## Ra2GaO6 (P21/c), (10-2) surface
ML-DFT (r2SCAN) results
surface energy σ: 0.44 J m-2

## (20-21)-oriented trigonal BeInON surface (P3m1, No. 156)
ML-DFT (r2SCAN) results
surface energy σ: 1.23 J m-2

## (11-23)-oriented rhombohedral CsBiF6 surface (R-3, No. 148)
ML-DFT (r2SCAN) results
surface energy σ: 0.12 J m-2

## Ti2CuCe2 (P4/mbm), (210) surface
ML-DFT (r2SCAN) results
surface energy σ: 1.30 J m-2

## (111)-oriented tetragonal La2Pd2S5 surface (P42/m, No. 84)
ML-DFT (r2SCAN) results
surface energy σ: 0.78 J m-2

## (102)-oriented tetragonal Co3Ir3Pt2 surface (P4/mmm, No. 123)
ML-DFT (r2SCAN) results
surface energy σ: 2.33 J m-2

## (11-20)-oriented hexagonal La7Rh6 surface (P63/m, No. 176)
ML-DFT (PBEsol) results
surface energy σ: 0.99 J m-2

## Tm6NpO12 (R-3), (14-50) surface
ML-DFT (r2SCAN) results
surface energy σ: 1.32 J m-2

## (011)-oriented orthorhombic Ba5O3Se2 surface (Immm, No. 71)
ML-DFT (r2SCAN) results
surface energy σ: 0.43 J m-2

## AlSbO4 (P63/m), (23-50) surface
ML-r²SCAN+rVV10 results
surface energy σ: 1.21 J m-2

## Ba3ZnSb2 (Pnma), (101) surface
ML-r²SCAN+rVV10 results
surface energy σ: 0.53 J m-2

## (410)-oriented orthorhombic WSi surface (Pnma, No. 62)
ML-DFT (r2SCAN) results
surface energy σ: 2.33 J m-2